# Learned estimates of DFT results for known or invented materials (not first-principles results)

| Formula | Symmetry | Functional | Interband contribution to ε2 at 2 eV |
|---|---|---|---|
| Sc6Ge2As3Se | C2/m | ML-r2SCAN | 11.4 |
| Y3PdAg4Ba2 | P-4m2 | ML-r2SCAN | 9.6 |
| PtCo2Sn4 | R-3m | ML-r2SCAN | 17.3 |
| B4Te5S | C2/m | ML-r2SCAN+rVV10 | 6.9 |
| Hf5B3 | I4/mcm | ML-r2SCAN | 14.7 |
| InIrAu11 | C2/m | ML-r2SCAN | 15.3 |
| Au3Zn10Ti3La6 | Pbcn | ML-r2SCAN | 20.4 |
| Ag4PdBa | P4/mmm | ML-r2SCAN | 10.7 |
| Y5NiS4 | Pm | ML-r2SCAN | 7.7 |
| AlZnMgRh | P4mm | ML-r2SCAN | 18.6 |
| SnTi2C | C2/c | ML-r2SCAN | 17.6 |
| NiZrP2 | P2_1/m | ML-r2SCAN | 19.2 |
| SrYNb2Cu2Si3Pt | P4mm | ML-r2SCAN | 18.6 |
| ZnSc5Mn2 | I4/mmm | ML-r2SCAN | 14.9 |
| CaHfAg | Imma | ML-r2SCAN | 16.0 |
| Bi2CuNi | I4/m | ML-r2SCAN | 22.5 |
| Sr2Pt2Cu | C2/c | ML-r2SCAN | 13.3 |
| Pd5Ag4Fe2Al2Mn | P-4m2 | ML-r2SCAN | 14.1 |
| Mo3Ga2Ge4 | Fdd2 | ML-r2SCAN+rVV10 | 20.8 |
| SnCoNiS4 | P4/mnc | ML-r2SCAN+rVV10 | 9.1 |
| Ba2Sb2As | Immm | ML-r2SCAN+rVV10 | 10.9 |
| Ca4La9Sb6Pd3 | Ibam | ML-r2SCAN | 10.3 |
| CuPtAs | P4/nmm | ML-r2SCAN | 16.4 |
| Zr2CuRh3Al2 | P3m1 | ML-r2SCAN | 14.8 |
| YNiSnSb8Pd8 | Pm | ML-r2SCAN+rVV10 | 20.2 |
| Pr12Fe13Ge2Ir13 | P-3 | ML-r2SCAN | 23.3 |
| Cd4Zn8Th12N3 | Cmmm | ML-r2SCAN | 24.6 |
| Ca5Mg5Sn6Sb4Pd5 | Cmmm | ML-r2SCAN | 12.4 |
| Ca2MgPt4Ga3 | P-4m2 | ML-r2SCAN | 14.1 |
| BiAgPt4 | F-43m | ML-r2SCAN | 25.1 |
| Sc4MgRh | P4/mmm | ML-r2SCAN | 13.9 |
| Cu4Sr | Cmcm | ML-r2SCAN | 10.5 |